Machine-learning estimates, not calculations

[ML-predicted r2SCAN+rVV10] film of cubic TaN (100) on tetragonal Ni3P (100): W_sep = 3.3 J/m²
[ML-predicted r2SCAN+rVV10] Cmcm ZrGe2(021) on Im-3m Na(110): W_sep = 1.2 J/m²
[ML-predicted r2SCAN+rVV10] Al (111)/rock salt-structured ZrN (110) interface (remark: this method has passed no lab check, and failed one on pairs that react): W_sep = 3 J/m²
[ML-predicted r2SCAN+rVV10] film of orthorhombic BaI2 (100) on cubic KBr (100): W_sep = 0.2 J/m²
[ML-predicted r2SCAN+rVV10] film of cubic VN (100) on cubic PrB6 (111): W_sep = 1.4 J/m²
[ML-predicted r2SCAN+rVV10] film of orthorhombic YGe (001) on cubic TiC (100): W_sep = 1.7 J/m²
[ML-predicted r2SCAN+rVV10] film of D022 NbGa3 (112) on rhombohedral Y2C (10-14): W_sep = 2.3 J/m²
[ML-predicted r2SCAN+rVV10] film of fluorite-type PtIn2 (110) on orthorhombic BaPdS2 (110) (remark: this method failed a lab check: work of separation): W_sep = 0.7 J/m²
[ML-predicted r2SCAN+rVV10] film of tetragonal BiOBr (001) on tetragonal MgAs4 (101): W_sep = 0.3 J/m²
[ML-predicted r2SCAN+rVV10] film of rhombohedral KNdTe2 (0001) on orthorhombic BaI2 (001): W_sep = 0.3 J/m²
[ML-predicted r2SCAN+rVV10] Pm-3m TbHg(110) on P6/mmm LaCu2(10-11): W_sep = 2.1 J/m²
[ML-predicted r2SCAN+rVV10] film of orthorhombic InGaN2 (100) [wurtzite (11-20)] on loellingite FeAs2 (010): W_sep = 1.7 J/m²